# ML estimates for known or invented materials

formula & space group & functional & sunlight absorbed by an opaque piece [%] \\
\hline
Nb₅Ir₄Zn & P4/mmm & ML-r2SCAN & 36.7 \\
Sr2PC2 & I4/mmm & ML-r2SCAN & 63.5 \\
Sr₂Ca & R3̄m & ML-r2SCAN & 30.5 \\
V₂MnSn & I4mm & ML-r2SCAN & 47.7 \\
Y2NiPd3 & Pmm2 & ML-r2SCAN & 42.6 \\
BaNiPdBe₂ & P4/nmm & ML-r2SCAN & 43.3 \\
In₆MgBi₂ & C2/m & ML-r2SCAN+rVV10 & 20.9 \\
La₂Ni₃AgSb₄ & P4̄m2 & ML-r2SCAN & 47.3 \\
Yb₂Eu₂SnGeC & R3̄m & ML-r2SCAN & 56.3 \\
C15 YbCo₂ & - & ML-r2SCAN & 35.1 \\
SrThAlIn3Ag2 & C2/c & ML-r2SCAN & 39.3 \\
NiCZn2 & I4/mmm & ML-r2SCAN & 48.2 \\